Estimates for ideal, clean interfaces

P42/mnm MoO2(001) on P21/m Ta2Se3(10-1) | ML-predicted r2SCAN+rVV10 | interface separation energy 1.08 J/m²
Ti (0001)/SiO2 (101) (α-cristobalite structure) | ML-predicted r2SCAN+rVV10 (remark: this method failed a lab check: a work of adhesion's change between two substrates) | work of interfacial separation per unit area 1.77 J/m²
Fd-3m HfMo2(100) on I-4 ZnIn2Se4(001) | ML-predicted r2SCAN+rVV10 (remark: this method failed a lab check: work of separation) | interface separation energy 3.1 J/m²
Pmmn Cu3Ge(001) on Pm-3m TiRu(110) | ML-predicted r2SCAN+rVV10 | interface separation energy 3.55 J/m²
Fm-3m MnO(100) on Fm-3m BaTe(100) | ML-predicted r2SCAN+rVV10 | interface separation energy 0.62 J/m²
rock-salt ThSe (100)/rhombohedral KYS2 (10-14) interface | ML-predicted r2SCAN+rVV10 (remark: this method failed a lab check: work of separation) | interface separation energy 1.07 J/m²
F-43m AlP(110) on R-3c AlF3(10-14) | ML-predicted r2SCAN+rVV10 | interface separation energy 1.16 J/m²
bcc V (110)/rhombohedral CaPtF6 (01-12) interface | ML-predicted r2SCAN+rVV10 (remark: this method failed a lab check: work of separation) | interface separation energy 5.04 J/m²
tetragonal YSi2 (001)/CsCl-type NdCd (110) interface | ML-predicted r2SCAN+rVV10 | interface separation energy 2 J/m²
tetragonal W5Si3 (101)/rhombohedral Ti5Al2C3 (0001) interface | ML-predicted r2SCAN+rVV10 | interface separation energy 4.55 J/m²
cubic ScPt3 (100)/ilmenite-type CaSnO3 (10-14) interface | ML-predicted r2SCAN+rVV10 (remark: this method failed a lab check: work of separation) | interface separation energy 2.17 J/m²
bcc W (110)/WC-type MoP (10-10) interface | ML-predicted r2SCAN+rVV10 | interface separation energy 4.67 J/m²
trigonal AlPO4 (10-10)/ferroelectric orthorhombic HfO2 (210) interface | ML-predicted r2SCAN+rVV10 | interface separation energy 1.72 J/m²
B2 HoRh (100)/tetragonal Sr4As2O (001) interface | ML-predicted r2SCAN+rVV10 (remark: this method failed a lab check: work of separation) | interface separation energy 1.82 J/m²
Pm-3m ScAl3(100) on Pm-3m BaSnO3(110) | ML-predicted r2SCAN+rVV10 (remark: this method failed a lab check: work of separation) | interface separation energy 2.48 J/m²
Ca (111)/InTaO4 (−111) (wolframite structure) | ML-predicted r2SCAN+rVV10 (remark: this method failed a lab check: a work of adhesion's change between two substrates) | work of interfacial separation per unit area 3.03 J/m²